Neural-network predictions for possibly hypothetical materials (not first-principles results):

trigonal KCu3O2 (space group P-3m1, no. 164), temp. 300 K | ML-r²SCAN | isotope-pure lattice thermal conductivity (LTC): 1.82 W/mK